Estimates from a network trained on simulations (not calculations).

ScCrN<sub>2</sub> [P6<sub>3</sub>/mmc], neutral v<sub>Sc</sub> defect, Sc-rich regime
functional: ML-r2SCAN
change in total magnetization: 0.95 Bohr magnetons

Pd2MnSn [Fm-3m], neutral Sn vacancy, Sn-rich
functional: ML-r2SCAN
change in total magnetization: 0.48 Bohr magnetons

Li<sub>3</sub>AlHfO<sub>5</sub> [Pn-3], neutral v<sub>Al</sub> defect, Al-rich regime
functional: ML-r2SCAN
change in total magnetization: 1.08 Bohr magnetons

Ba2Cr3Zr2O2 [I4/mmm], neutral Cr vacancy, Cr-rich
functional: ML-r2SCAN
change in total magnetization: 3.01 Bohr magnetons

CCu<sub>12</sub> [I4/mmm], neutral v<sub>Cu</sub> defect, Cu-rich regime
functional: ML-r2SCAN
change in total magnetization: -0.01 Bohr magnetons

Sc6Zr2N7 [Fm-3m], neutral Zr vacancy, Zr-rich
functional: ML-r2SCAN
change in total magnetization: -0.01 Bohr magnetons

MgRh<sub>2</sub>S<sub>4</sub> [I-4], neutral v<sub>Mg</sub> defect, Mg-rich regime
functional: ML-r2SCAN
change in total magnetization: 0.09 Bohr magnetons

Cs2Sb4O11 [C2/m], neutral Cs vacancy, Cs-rich
functional: ML-r²SCAN+U
change in total magnetization: 1.01 Bohr magnetons

CdH10C8O12 [P-1], neutral H vacancy, H-rich
functional: ML-r2SCAN
change in total magnetization: 1.00 Bohr magnetons

CaInN [P4/nmm], neutral v<sub>In</sub> defect, In-rich regime
functional: ML-r2SCAN
change in total magnetization: -0.01 Bohr magnetons

Al<sub>3</sub>Pd [Pm-3n], neutral v<sub>Pd</sub> defect, Pd-rich regime
functional: ML-r2SCAN
change in total magnetization: 0.00 Bohr magnetons

luzonite-type InGa<sub>3</sub>As<sub>4</sub>, neutral v<sub>In</sub> defect, In-rich regime
functional: ML-r2SCAN
change in total magnetization: 0.99 Bohr magnetons

LaSiV [Pnma], neutral Va<sub>Si</sub> defect, Si-rich regime
functional: ML-r2SCAN
change in total magnetization: 0.16 Bohr magnetons

Ta<sub>2</sub>NbRh<sub>9</sub> [P4/mmm], neutral v<sub>Nb</sub> defect, Nb-rich regime
functional: ML-r2SCAN
change in total magnetization: 0.00 Bohr magnetons

Ca<sub>2</sub>ZnIn [P4/mmm], neutral v<sub>Zn</sub> defect, Zn-rich regime
functional: ML-r2SCAN
change in total magnetization: 0.00 Bohr magnetons

MoNiAs<sub>8</sub> [P-31c], neutral v<sub>Ni</sub> defect, Ni-rich regime
functional: ML-r2SCAN
change in total magnetization: 0.00 Bohr magnetons